All results below come from a machine-learned surrogate that estimates what the named method would give; none is a calculation or measurement. Some random noise has been added.

The ML-estimated r2SCAN+rVV10 value of the work of adhesion (energy per area to part the interface into relaxed surfaces, leaving the impurity where the energy is lower) for the Cd(0001)/B-ended HfB2(0001) (aluminium diboride structure) interface with H at a coverage of 1/3 ML (remark: this method has passed no lab check, and failed one on pairs that react) is 1.5 J/m².
The short answer is that the ML-estimated r2SCAN+rVV10 relaxed interfacial work of separation for the Nb(110)/CuAl2-type Ta2B(101) boundary decorated with Zr at a coverage of 1/4 ML (remark: this method has passed no lab check, and failed one on pairs that react) is 3.02 J/m2.
The ML-estimated r2SCAN number for the interfacial work of separation (both surfaces relaxed, impurity retained by the one that binds it more strongly) of an overlayer of Nb(110) on orthorhombic perovskite-type LaScO3(010) with F at 4.6 atoms per nm² at the buried interface (remark: not checked against measurements) is 1.79 J/m².
Method: ML-estimated HSE06; property: binding energy (cost of moving the two defects far apart, all species neutral); structure: the first-neighbour pair formed by Sr on the Si sublattice and Be substituting for Ge in SiGe, ordered as zinc blende (the real alloy is random); value: about 1.9 eV.
Here the pair binding energy (neutral charge states, negative if unbound) for the 1NN complex of interstitial Mn with the F interstitial in ZnTe (F-43m) is given by ML-estimated HSE06 as about 1.9 eV.
Within the ML-estimated HSE06 approximation, the binding energy (energy released when two neutral defects form a neutral pair) for interstitial Ru and the P-on-Sn substitution side by side in litharge-type SnO takes the value about 0.8 eV.
Note on the NiAl(110)/Hf-ended orthorhombic perovskite-type SrHfO3(101) stack with P at 1.5 atoms per nm² between the layers (remark: this method failed a lab check: a work of adhesion's change between two substrates): interfacial work of separation (both surfaces relaxed, impurity retained by the one that binds it more strongly) with ML-estimated r2SCAN+rVV10 is 1.08 J/m2.
The short answer is that the ML-estimated HSE06 complex binding energy (sum of the two neutral formation energies minus that of the neutral pair) for the first-neighbour pair formed by the C-on-Si substitution and Se occupying one O site in α-quartz SiO2 is 1.61 eV.
According to ML-estimated r2SCAN, the interfacial segregation energy for one C atom in place of a host Si atom in the interfacial region of Li/Si(001) (remark: an idealized interface) equals -0.84 eV.
This section concerns Ag(111) deposited over C at 10.4 atoms per nm² on HfSi(111) (FeB structure) (remark: not checked against measurements), whose work of separation after relaxation in ML-estimated r2SCAN is about 1.0 J/m2.
With exchange and correlation described by ML-estimated HSE06, the neutral binding energy (referenced to the two isolated neutral defects, positive if pairing is favoured) for one Co atom in an interstitial position and substitutional Cl on the O site side by side in CeO2 is 0.2 eV.
ML-estimated r2SCAN+rVV10 | the interface between Ag(111) and pseudobrookite-type Ta3N5(011) containing Al at an areal density of 11.6 nm^-2 (remark: this method failed its lab check) | interfacial work of separation (both surfaces relaxed, impurity retained by the one that binds it more strongly) | 1.84 J/m²
If you need the dopant segregation energy (best interface site relative to the semiconductor interior, negative if the interface is preferred) for the Cr_i defect at the junction of Mo3Si and SiGe(110) (remark: an idealized interface), ML-estimated r2SCAN gives -2.5 eV.
For Ag at an interstitial site at the interface of IrSi (MnP type) on SiGe(110) (remark: an idealized interface), ML-estimated r2SCAN gives the interface segregation energy (referenced to the dopant inside the semiconductor, negative if the best interface site attracts it) as -1.82 eV.
[ML-estimated r2SCAN] The segregation energy per dopant atom for Zn at a site normally held by Si at the interface of Si(110) with an overlayer of LaSn3 (remark: an idealized interface) is about -2.86 eV.
Within the ML-estimated HSE06 approximation, the binding energy of the added interstitial for the Zn interstitial held at the SeV cluster in germanium (remark: all defects neutral) takes the value 3.9 eV.
The relaxed separation work (lower of the values for leaving the impurity on the film or on the substrate) that ML-estimated r2SCAN+rVV10 assigns to Rh(111) on rock salt-type VN(001) with 4.3 atoms/nm² of Al between them (remark: this method has passed no lab check, and failed one on pairs that react) is about 2.22 J/m².
